Predictions of a model fitted to DFT for materials that may not exist:

ML-r2SCAN+rVV10 predicts that Mg3In2S6 in P3m1 has a mh of 1.86 mₑ. ML-r2SCAN+rVV10 gives C4H7NO2Sn in P2_12_12_1 a mh of 4.0 mₑ. ML-r2SCAN meta-GGA gives InAl5Se8 in P42/nmc a mh of 1.92 mₑ. an ML model of a calculation of effective masses (r2SCAN on HSE06's structure, without spin-orbit coupling) gives Ag2ZnGeTe4 in Pc a ⟨mh*⟩ of 0.47 mₑ. ML-r2SCAN meta-GGA predicts that Li2CuO2F in C2/m has a mh of 2.67 mₑ. ML-r2SCAN meta-GGA predicts that Ra2TcZrO6 in Fm-3m has a mh of 2.31 mₑ. ML-r2SCAN meta-GGA predicts that Gd16ScAl15O47 in P1 has a mh of 9.1 mₑ. ML-r2SCAN+rVV10 gives Ge14H18Br2N2O2 in P21/c a mh of 2.03 mₑ. ML-r2SCAN meta-GGA gives FrCaZrF7 in Cmcm a mh of 15.2 mₑ. ML-r2SCAN meta-GGA gives AmPaO4 in R-3m a mh of 5.2 mₑ. ML-r2SCAN+rVV10 predicts that KNaHg2Br6 in R-3 has a mh of 3.8 mₑ. ML-r2SCAN meta-GGA gives K5Na(CO3)Se3 in P-1 a mh of 8.0 mₑ. ML-r2SCAN+U+rVV10 gives RbCoPuCl6 in C2 a mh of 30.8 mₑ. ML-r2SCAN meta-GGA gives Bi4WO9 in P21/c a mh of 2.67 mₑ. ML-r2SCAN meta-GGA gives Rb3InAc2O6 in C2/m a mh of 3.23 mₑ. ML-r2SCAN+rVV10 predicts that Rb2Cd2Po2Te in C2/m has a mh of 0.69 mₑ.